# Estimates from a network trained on simulations for known or invented materials

We ran ML-r²SCAN+rVV10 with HSE06 band edges on a TcP3 (100)/arsenic triselenide (010) stack and found that its valence band offset (film relative to the substrate) is 0.27 eV.

We ran ML-r²SCAN+D3 on melt-quenched amorphous Ge18Si10Sb33S39 (at.%) (remark: a learned potential made the glass) and found that its energy of formation (E_form) is -0.20 eV per atom.

We ran an ML model of the study of adsorption in HSE06 (starting from r²SCAN's structures) on BiAlTeO6(10-12) (P312) and found that its E_ads of CO (HSE06) is -0.62 eV.

When melt-quenched amorphous (TiO2)0.86(WO3)0.14 is calculated with ML-DFT (r2SCAN) (remark: a learned potential made the glass), the total dielectric constant (electronic + ionic) is 27.6.

We ran ML-r²SCAN+rVV10 on Pt3Ge (112) deposited on molybdenum diselenide (0001) (remark: this method failed a lab check) and found that its separation work is 0.89 J/m^2.

When Im-3m Na(100) on Fm-3m ErAs(100) is calculated with ML-r²SCAN+rVV10 (remark: this method failed a lab check), the separation work is 0.64 J/m^2.

We ran ML-DFT (r2SCAN) on CaLa3Rh (Cm) and found that its electrical resistivity at 300 K is 183 μΩ cm.

We ran ML-r²SCAN+rVV10 on amorphous La78Ag8Hf7Zr7 oxide (remark: a learned potential made the glass) and found that its Young's modulus of elasticity is 83 GPa.